# Predictions of a model fitted to DFT for materials that may not exist

amorphous Zr88Pb12 oxide by ML-r2SCAN+rVV10 (remark: a learned potential made the glass) -> elastic modulus (E) 120 GPa
Zr7N8 [P2/m, No. 10] by ML-r2SCAN meta-GGA -> formation energy -1.9 eV per atom
Sc3NbN4(10-11) surface [R-3m, No. 166] by ML-r2SCAN meta-GGA -> r²SCAN adsorption energy of O -2.3 eV
CsMgGaS3 [P21, No. 4], temperature: 300 by ML-r2SCAN meta-GGA -> isotopically pure average lattice thermal conductivity at 300 K (r2SCAN, BTE) 1.3 W/mK
Sr12Bi4PN3 [Im-3m] by ML-r2SCAN meta-GGA -> estimated VBM–CBM gap 0.6 eV
GeTaN3(100) surface [Pnma, No. 62], from the bulk band edges by ML-HSE06 hybrid DFT -> ionization potential 6.8 eV
MgGeP2(001)/SrNiF6(11-20) heterojunction by ML-r2SCAN+rVV10 with HSE06 band edges -> hole barrier from MgGeP2 into SrNiF6 2.8 eV
Nb5Si3/GaN(000-1) Schottky contact by ML-r2SCAN with HSE06 band edges (remark: this method failed a lab check) -> electron injection barrier 0.6 eV
Ba6Mg12Zn9NiIr10 [Cmmm, No. 65] by ML-r2SCAN meta-GGA -> estimated VBM–CBM gap 0.0 eV
WTi2Si2(111) surface [P4/mbm, No. 127] by ML-r2SCAN meta-GGA -> work function 4.5 eV
amorphous AlOxNy (O:N = 80:20) by an ML model of a learned potential -> density 3.0 g cm⁻³
molybdenum containing dissolved tellurium at 800 kelvin by ML-r2SCAN meta-GGA -> ΔG_seg at grain boundaries -1.3 eV
Fr4MnCl6 [P-1, No. 2] by ML-r2SCAN+rVV10 -> K0 17 GPa
AlVFe7 [Im-3m, No. 229] by ML-r2SCAN meta-GGA -> direction-averaged coefficient of linear thermal expansion (CLTE) at 300 K 11 10⁻⁶/K
P-3m1 PtSe2(0001) on Pna21 MgSiN2(100) by ML-r2SCAN+rVV10 (remark: this method failed a lab check) -> work of separation W_sep 0.5 J/m²
Os5As4 [I4/m, No. 87] by ML-r2SCAN meta-GGA -> formation energy 0.1 eV per atom
GaN with an a-Ti0.5Sc0.5O1.5N0.17 overlayer by ML-r2SCAN with hybrid band edges (remark: a learned potential made the glass; this method failed a lab check) -> electron barrier height 0.8 eV
Ge10Si3O26 [P42/mnm, No. 136] by ML-r2SCAN meta-GGA -> static εr 12
AgCu2PS4 [Pmn21, No. 31], hydrogen interstitial defect, at the chemical potential limit most favorable to the defect by ML-r2SCAN with HSE06 band edges (remark: further charges may be stable) -> formation energy with the Fermi level at midgap 1.9 eV
amorphous In0.51Ti0.2Sn0.17Al0.12O1.685 by ML-r2SCAN+rVV10 (remark: a learned potential made the glass) -> elastic modulus (E) 117 GPa
a-ZrO2–Ga3Ba interface by ML-r2SCAN meta-GGA (remark: a learned potential made the glass) -> work of separation W_sep without relaxation 1.6 J/m²
amorphous Hf0.68B0.21Ta0.11O1.95 by ML-r2SCAN meta-GGA (remark: a learned potential made the glass) -> static dielectric constant 16
CrPd15In4(101) surface [P4/mmm, No. 123] by ML-r2SCAN meta-GGA -> r²SCAN adsorption energy of C 2.2 eV
Pd(111) on Al2O3(11−20) (corundum structure) by ML-r2SCAN+rVV10 with HSE06 band edges -> electron injection barrier 3.8 eV